Bi$_3$Ag$_2$Mn$_{10}$As in #123
functional: ML-r2SCAN+rVV10
G: 25.8 GPa

Ni$_3$Fe$_4$B$_3$(10$\bar{1}$0) in #186
functional: ML-r2SCAN
work function Φ: 4.63 eV

Mg$_2$Y$_3$La$_3$B$_2$N$_8$ in #166
functional: ML-r2SCAN
G: 83 GPa

amorphous Si$_{0.59}$Pb$_{0.41}$O$_{1.59}$
functional: ML-r2SCAN
remark: a learned potential made the glass
static dielectric constant: 10.1